Machine-learning estimates, not calculations

- α-quartz silicon(IV) oxide, Te-Al pair (Te_O–Al_Si): ML-DFT-HSE06 (remark: shallow levels aren't counted) (+/3+) thermodynamic transition level below the conduction band edge 6.74 eV
- 4H-carborundum, Te-Te pair (Te_Si–Te_Si): surrogate DFT-HSE06 (remark: shallow levels aren't counted) (2+/4+) thermodynamic transition level below the conduction band edge 1.93 eV
- beta-gallium sesquioxide, Mo-In pair (Mo_Ga–In_Ga): ML-predicted DFT-HSE06 (remark: shallow levels aren't counted) (0/+) thermodynamic transition level below the conduction band edge 1.04 eV
- cubic Sc2O3 (space group Ia-3), C on O's site next to Sb on Sc's site: surrogate DFT-HSE06 (remark: shallow levels aren't counted) (2+/4+) thermodynamic transition level below the conduction band edge 3.32 eV
- monoclinic HfO2 (space group P21/c), Sc on Hf's site next to interstitial Mn: estimated DFT-HSE06 (remark: shallow levels aren't counted) (2−/−) thermodynamic transition level below the conduction band edge 0.99 eV
- GaP (gallium monophosphide), vacancy-S pair (V_Ga–S_P): ML-predicted DFT-HSE06 (remark: shallow levels aren't counted) (−/0) thermodynamic transition level below the conduction band edge 1.75 eV
- theta-aluminum(III) oxide, Cr-C pair (Crᵢ–Cᵢ): ML-estimated DFT-HSE06 (remark: shallow levels aren't counted) (0/+) thermodynamic transition level below the conduction band edge 2.69 eV
- ZnO (zinc monoxide), Ti-Si pair (Ti_Zn–Si_Zn): surrogate DFT-HSE06 (remark: shallow levels aren't counted) (2+/3+) thermodynamic transition level below the conduction band edge 0.47 eV